Properties predicted by machine learning for materials that may not exist (not simulated directly).

compound; space group; functional; ρλ product along the least favorable axis [×10⁻¹⁶ Ω m²]
LaMg3Ag2Ge3Rh4; #6; ML-DFT (r2SCAN); 32
Cu11TiSeS9; #160; ML-DFT (r2SCAN); 51
Zr8ORu2; #12; ML-DFT (r2SCAN); 29
Hf3Zr3SiGe2; #189; ML-DFT (r2SCAN); 54
Zr4CoS8; #12; ML-DFT (r2SCAN); 118
La2Pd6InBi; C2/m; ML-DFT (r2SCAN); 37
OsIr3Mo2Nb14; #10; ML-DFT (r2SCAN); 16
Rh8Sc3YCaBa3; #166; ML-DFT (r2SCAN); 22
Ag4Y; #62; ML-DFT (r2SCAN); 23
Ag2FeSc6; #38; ML-DFT (r2SCAN); 48
AgAu4Y2Ca; #166; ML-DFT (r2SCAN); 16
Mo5W6Zn; #71; ML-DFT (r2SCAN); 16
AlMgSc2; #8; ML-DFT (r2SCAN); 29
ordered Zr0.5Ti0.5CoAlGa; #115; ML-DFT (r2SCAN); 42
CoNi2PdSn4; R-3m; ML-DFT (r2SCAN); 23
RuNi2Ti3; #123; ML-DFT (r2SCAN); 18
Mg3Nb12Sb; #47; ML-DFT (r2SCAN); 18
Ni5BaSb3; #63; ML-r²SCAN+rVV10; 36
InRu5Sc6; #71; ML-DFT (r2SCAN); 21
Ni3Al9Mn4Ca8; #166; ML-DFT (r2SCAN); 50
Ac8CAs3; C2/m; ML-r²SCAN+rVV10; 64
Y10Ta3V6In4Ga12; P3m1; ML-DFT (r2SCAN); 89
Sc2CoP; P21/m; ML-DFT (r2SCAN); 82
Ni2Ru3B5; C2; ML-DFT (r2SCAN); 32
AlLa2SrN; #123; ML-r²SCAN+rVV10; 39
Na3Zn3Cu4Sb6Pt2; #12; ML-DFT (r2SCAN); 69
CuPd14Ge; #123; ML-DFT (r2SCAN); 11
ZnRhNb; #69; ML-DFT (r2SCAN); 16
Sr5Al2Au; I4/mcm; ML-DFT (r2SCAN); 45
Nb6ZrTi5; #140; ML-DFT (r2SCAN); 11
Al2In4La3; #12; ML-DFT (r2SCAN); 32
SrAuSb; P-6m2; ML-r²SCAN+rVV10; 113